ML-DFT (r2SCAN) predicts that orthorhombic BiClF₃K (Pbca, no. 61) has a hole mass of 7 m_e.

ML-DFT (r2SCAN) gives triclinic BaGa₂La₂O₈Pb (P1̄, no. 2) a hole mass of 3.1 m_e.

ML-r2SCAN+rVV10 predicts that triclinic As₃Cs₈Li₅NpS₁₆ (P1, no. 1) has a hole mass of 13 m_e.

ML-DFT (r2SCAN) gives triclinic Mg₅O₁₅Sb₄ (P1, no. 1) a hole mass of 7 m_e.

ML-r2SCAN+U gives SrCaZr2O6 (Cmmm) a hole mass of 2.0 m_e.

ML-DFT (r2SCAN) gives orthorhombic Al₃GeN₅Zn (C222₁, no. 20) a hole mass of 1.6 m_e.

ML-r2SCAN+U+rVV10 predicts that cubic Cl₆Cs₂CuSb (Fm3̄m, no. 225) has a hole mass of 0.5 m_e.

ML-DFT (r2SCAN) predicts that monoclinic Ba₂O₂₈S₈Si (P2₁/c, no. 14) has a hole mass of 26 m_e.

ML-r2SCAN+rVV10 predicts that rhombohedral CClCs₃O₃ (R3̄c, no. 167) has a hole mass of 12 m_e.

ML-r2SCAN+rVV10 gives monoclinic Si₄H₃₇C₁₇N₃O₇ (P2₁/m, no. 11) a hole mass of 10 m_e.

ML-r2SCAN+U gives CuMo2O6 (C2/m) a hole mass of 2.9 m_e.

ML-DFT (r2SCAN) gives rhombohedral IrMg₃O₆ (R3̄, no. 148) a hole mass of 4 m_e.